Values estimated by a neural network (not first-principles results).

Within ML-G0W0 with spin-orbit coupling, LiCuIn2Te4 (I-4) is found to have a predicted energy gap of 1.31 eV. The (0 1 0) surface of LiAl5Ti2O12 (lithium aluminum titanium oxide) (Pbam) (from the bulk band edges) was studied in ML-DFT-HSE06, where its ionization potential (IP) equals 7.76 eV. Within an ML model of a dielectric-dependent hybrid+SOC, NaSbO3/LaGaO3 on NdScO3(001) (remark: this method failed a lab check) is found to have a hole barrier from NaSbO3 into LaGaO3 of -0.52 eV. Within ML-r²SCAN with HSE06 band edges, a Be interstitial in BeTe (beryllium telluride) (P63mc) (in the growth that favours it most) (remark: further charges may be stable) is found to have a formation energy with the Fermi level at midgap of 3.77 eV. Within ML-r²SCAN with HSE06's shift, melt-quenched amorphous B0.38Si0.31Al0.31O0.662N0.662 (remark: a learned potential made the glass; this method failed a lab check) is found to have a predicted Tauc bandgap E_g of 5.01 eV. 1L-antimonene supported on Au(110) was studied in ML-r²SCAN+rVV10, where its rigid work of separation equals 1.13 J/m^2. Within ML-DFT-r2SCAN, melt-quenched amorphous 47.9SiO2–45.7TiO2–6.4Sc2O3 (mol%) (remark: a learned potential made the glass) is found to have an E_form of -3.02 eV per atom. Within ML-DFT-r2SCAN, LaZr4Se2S7 (Pm) is found to have an E_form of -1.86 eV per atom. Within ML-DFT-r2SCAN, the GeTiO4 (1 0 0) surface (I41md) is found to have an ionization potential (IP) of 8.00 eV. In6Ni6Se5S10 (C2/c) was studied in ML-r²SCAN and HSE06, where its ε_s equals 13.3. Within ML-DFT-r2SCAN, Mg2Pd3Pt3 (Cmmm) is found to have an E_form of -0.54 eV per atom. Within ML-r²SCAN+rVV10, MgF2(110) covered by MgB2(10-11) (remark: this method failed a lab check) is found to have a work per unit area to separate the interface into two free surfaces of 0.74 J/m^2. Within ML-DFT-r2SCAN, a dilute Cu solute in Nb (Im-3m) is found to have a solution energy relative to the elemental solute of 0.46 eV. Within ML-r²SCAN+rVV10 with HSE06 band edges, 1L-HfS2 supported on Au(111) (remark: this method failed a lab check) is found to have an n-type Schottky barrier of 0.31 eV. Within ML-r²SCAN+rVV10, the (0 1 0) surface of BeCd2Se3 (beryllium cadmium selenide) (Cc) (from the bulk band edges) is found to have an ionization potential (IP) of 6.00 eV. Within ML-DFT-r2SCAN, InGa2CrSe6 (C2/c) is found to have a high-frequency dielectric constant of 10.0.